Surrogate-model predictions

the R3̄m PdCoO₂(011̄5)/P4/mbm YB₄(100) interface was studied in surrogate r2SCAN+rVV10, where its work of separation equals 2.99 J/m².

the Pm3̄m RuAl(111)/I4/mmm NbPd₃(112) interface was studied in surrogate r2SCAN+rVV10, where its work of separation equals 4.25 J/m².